At the ML-DFT-r2SCAN level, a (112̄)-oriented surface of yavapaiite-type GeO₈P₂Sr (space group C2/m, no. 12) shows a direction-averaged surface stress (tensile positive) of 1.57 N/m.
At the ML-r2SCAN+U+rVV10 and HSE06 level, Ge4H6CaO6 (space group P31) shows a refractive index n of 1.69.
At the ML-DFT-r2SCAN level, Mg4AlCu11Sn2 (space group I4mm) shows a C_abs/V of a small sphere in water (400–700 nm) of 16.0 μm²/μm³.
At the ML-r2SCAN+rVV10 level, Sb(0001) on SrHfO3(001) (orthorhombic perovskite structure) shows an equilibrium interfacial distance d_0 of 2.33 Å.
At the ML-r2SCAN+rVV10 shifted to the HSE06 gap level, Ag₂Np₂S₆U (space group C2/m, no. 12) shows a refractive index at a wavelength of 589 nm of 2.98.
At the ML-DFT-r2SCAN level, Cd5SeS4 (space group P3m1) (at 300 K) shows a median group speed of heat-conducting phonon modes of 1.62 km/s.
At the ML-r2SCAN+U shifted to the HSE06 gap level, Cu₂MnO₆Ru (space group C2, no. 5) shows a refractive index at a wavelength of 589 nm of 3.65.
According to ML-DFT-r2SCAN, F₆HgSr₂ (space group Immm, no. 71) has a T_Debye of 313 K.
At the ML-r2SCAN+rVV10 level, ferroelectric orthorhombic ZrO₂ (110) deposited on LuVO₄ (100) shows an interface dipole of -1.01 eV.
According to ML-r2SCAN + spin-orbit coupling, Br₄CsLi₂Rb (space group P2/m, no. 10) has a valence-band spin splitting of 0.00 meV.
At the ML-r2SCAN+rVV10 level, InGaP₂ (112) [zincblende (110)] deposited on HfSe₂ (0001) shows an interface dipole of -0.02 eV.
According to ML-DFT-HSE06, Cs₃Cu₄Li₂Sb₉Te₁₈ (space group P4bm, no. 100) has a predicted E_g (with SOC) of 0.71 eV.